ML-HSE gives the (001) facet of monoclinic Ag$_2$MnSiO$_2$S$_2$ [C2, no. 5] (from the bulk band edges) an ionisation energy of 5.99 eV. ML-r²SCAN predicts that the (100) facet of orthorhombic Ba$_3$OTe$_2$ [Pnma, no. 62] (from the bulk band edges) has an ionisation energy of 4.10 eV. ML-r²SCAN gives the (11-20) surface of Be2Nb2O7 [R3m] (from the bulk band edges) an ionisation energy of 7.72 eV. ML-HSE predicts that the (001) facet of monoclinic CsAs$_3$O$_8$ [C2/c, no. 15] (from the bulk band edges) has an ionisation energy of 7.23 eV. ML-r²SCAN+rVV10 gives the (10-2) surface of LiZnGaAs2 [P21] (from the bulk band edges) an ionisation energy of 4.35 eV. ML-r²SCAN gives the (010) facet of monoclinic Ba$_2$Nb$_2$O$_7$ [C2/m, no. 12] (from the bulk band edges) an ionisation energy of 5.35 eV. ML-HSE predicts that the (101) facet of tetragonal AgZn$_2$BSe$_4$ [I$\bar{4}$2m, no. 121] (from the bulk band edges) has an ionisation energy of 6.00 eV. ML-r²SCAN gives the (001) facet of neodymium indate perovskite (from the bulk band edges) (remark: 4f levels left out) an ionisation energy of 5.80 eV. ML-r²SCAN gives the (20$\bar{2}$3) facet of hexagonal MgBe$_4$C$_2$HF [P6$_3$mc, no. 186] (from the bulk band edges) an ionisation energy of 4.09 eV. ML-HSE gives the (10-14) surface of MgBaO2 [R-3m] (from the bulk band edges) an ionisation energy of 4.21 eV. ML-r²SCAN gives the (10-14) surface of MgCO3 [R-3c] (from the bulk band edges) an ionisation energy of 7.66 eV. ML-HSE gives the (010) facet of monoclinic SiAs$_2$S$_5$ [P2/c, no. 13] (from the bulk band edges) an ionisation energy of 6.51 eV. ML-r²SCAN+rVV10 gives the (001) facet of triclinic Tb$_6$RuI$_{10}$ [P$\bar{1}$, no. 2] (from the bulk band edges) (remark: 4f levels left out) an ionisation energy of 4.05 eV. ML-HSE gives the (0001) facet of rhombohedral Sc$_6$TeO$_{12}$ [R$\bar{3}$, no. 148] (from the bulk band edges) an ionisation energy of 7.88 eV. ML-r²SCAN+rVV10 gives the (010) facet of monoclinic CuAuGeSe$_3$ [P2$_1$/c, no. 14] (from the bulk band edges) an ionisation energy of 5.36 eV. ML-HSE gives the (111) surface of HfGe2O6 [C2/c] (from the bulk band edges) an ionisation energy of 9.07 eV. ML-HSE gives the (1-11) surface of Rb2Al2O(PO4)2 [P-1] (from the bulk band edges) an ionisation energy of 8.32 eV. ML-r²SCAN+U+rVV10 gives the (101) facet of orthorhombic GdHfO$_2$N [Pnma, no. 62] (from the bulk band edges) an ionisation energy of 4.54 eV. ML-HSE predicts that the (111) surface of Hg2ZnTe3 [Cc] (from the bulk band edges) has an ionisation energy of 5.31 eV. ML-r²SCAN+U gives the (13$\bar{4}$1) facet of rhombohedral WMo(BO$_3$)$_2$ [R$\bar{3}$, no. 148] (from the bulk band edges) an ionisation energy of 5.56 eV. ML-HSE predicts that the (010) surface of Ba6Mg6Cu7As6O34 [Pmm2] (from the bulk band edges) has an ionisation energy of 6.26 eV. ML-HSE gives the (010) facet of monoclinic Zn$_2$BeS$_3$ [Cc, no. 9] (from the bulk band edges) an ionisation energy of 6.76 eV. ML-r²SCAN predicts that the (10-2) surface of Ba6Mg3Ti4Mn3O23 [P21] (from the bulk band edges) has an ionisation energy of 5.06 eV. ML-HSE gives the (100) facet of monoclinic lithium gallium hydride [P2$_1$/c, no. 14] (from the bulk band edges) an ionisation energy of 7.39 eV.